* orthorhombic Ra2PSe2N2H (space group Pnma, #62): ML-HSE06 predicted energy band gap 3.33 eV
* C13H14Br2 (space group P-1): ML-HSE06 predicted energy band gap 4.32 eV
* Ba3AgSbMoIrO12 (space group P-1), (1-11) surface: ML-r2SCAN ionisation energy 5.61 eV
* trigonal Ga6RuMg2 (space group P-3m1, #164), (10-11) surface plane: ML-r2SCAN workfunction 4.00 eV